# Surrogate-model predictions for known or invented materials (not first-principles results)

compound, symmetry, method, "absorption cross section per particle volume (C_abs/V) for a small sphere immersed in water, 400 to 700 nm [μm²/μm³]"
ScPtV, "Ama2, no. 40", ML-r2SCAN, 14.2
Rb3Mn4F12, Im-3m, ML-r2SCAN+U, 1.50
Y₆FeCo, "I4/mmm, no. 139", ML-r2SCAN, 19.1
La₂SbP, "R-3m, no. 166", ML-r2SCAN, 10.8
Ni₂MgSbS₄, "I-42m, no. 121", ML-r2SCAN, 13.8
Ca₃Au₂Al₉, "Immm, no. 71", ML-r2SCAN, 11.9
TaNiRuGe, "Pmmm, no. 47", ML-r2SCAN, 10.4
Sr₇Zr₂Sb₃N₄, "C2/m, no. 12", ML-r2SCAN+rVV10, 8.49
ScZrInB₃, "P-3m1, no. 164", ML-r2SCAN, 15.6
BaCa5Mg4, P4/mmm, ML-r2SCAN, 39.6
Y₅Sn₈Ge₂P₄Rh₇, "Pnma, no. 62", ML-r2SCAN, 12.7
Y₂GaBeC, "P4/mmm, no. 123", ML-r2SCAN, 17.8
Ti₅Ni₁₁Sb₂Mo, "P2₁/c, no. 14", ML-r2SCAN, 9.3
BaZrTe₃, "P6₃/mmc, no. 194", ML-r2SCAN+rVV10, 12.0
Ti₂SiAsTe₂, "P-4m2, no. 115", ML-r2SCAN+rVV10, 10.4
Ra₃As, "R-3m, no. 166", ML-r2SCAN+rVV10, 19.0
NbSiZnFe, "Pmmm, no. 47", ML-r2SCAN, 12.4
K5TeF2, Cm, ML-r2SCAN, 6.28
Sr₂Ni₂Zn₃, "C2/m, no. 12", ML-r2SCAN, 23.5
MgBi₆, "P4/mmm, no. 123", ML-r2SCAN, 10.7
Ir₄Pb₅, "Fmmm, no. 69", ML-r2SCAN, 12.6
Ca2Os3Si5, C2, ML-r2SCAN, 11.3
TiPtAg₂, "P2₁/m, no. 11", ML-r2SCAN, 13.7
Ba₄RuAu, "P4/mmm, no. 123", ML-r2SCAN, 27.6